Estimates for ideal, clean interfaces

cubic NaBr (100) grown on cubic PbTe (100) by ML-r2SCAN+rVV10 → work of separation W_sep 0.2 J/m^2
hexagonal YCu5 (10-10) grown on hcp Er (10-10) by ML-r2SCAN+rVV10 → work of separation W_sep 3 J/m^2
orthorhombic RuAs2 (101) grown on tetragonal BiOF (001) by ML-r2SCAN+rVV10 → work of separation W_sep 0.4 J/m^2
Pt(001) on ZnTiO3(0001) (ilmenite structure) by ML-r2SCAN+rVV10 (remark: this method failed a lab check: a work of adhesion's change between two substrates) → work of separation W_sep 1.2 J/m^2
trigonal SnS2 (0001) grown on cubic GaP (110) by ML-r2SCAN+rVV10 → work of separation W_sep 0.2 J/m^2
tetragonal ZrSiS (001) grown on antifluorite Ir2P (111) by ML-r2SCAN+rVV10 → work of separation W_sep 1.6 J/m^2
hexagonal PtSb (10-10) grown on Pu2C3-type Y2C3 (100) by ML-r2SCAN+rVV10 → work of separation W_sep 1.9 J/m^2
TiAl-terminated Ti3AlN (001) (antiperovskite type) with a TiAl (101) overlayer by ML-r2SCAN+rVV10 (remark: this method has passed no lab check, and failed one on pairs that react) → work of separation W_sep 3.1 J/m^2
Cd(0001) on PtSi(111) (MnP structure) by ML-r2SCAN+rVV10 (remark: this method has passed no lab check, and failed one on pairs that react) → work of separation W_sep 1.7 J/m^2
orthorhombic Pd7Se4 (100) grown on rhombohedral BaTiF6 (10-10) by ML-r2SCAN+rVV10 (remark: this method failed a lab check: work of separation) → work of separation W_sep 0.3 J/m^2
WC-type MoP (10-11) grown on δ-Ni2Si (001) by ML-r2SCAN+rVV10 → work of separation W_sep 3.7 J/m^2
cubic PrB6 (111) grown on hexagonal K3As (10-10) by ML-r2SCAN+rVV10 (remark: this method failed a lab check: work of separation) → work of separation W_sep 0.7 J/m^2